Ba5Mg12ScZn4 in Cmme by ML-DFT-r2SCAN => heat of formation -0.08 eV per atom
Bi₂MoOY in P4/mmm by ML-DFT-r2SCAN => heat of formation -0.99 eV per atom